Surrogate-model predictions

* I41/amd MoB(001) on Pnma Cr3C2(001): estimated r2SCAN+rVV10 ideal work of separation 5.08 J/m^2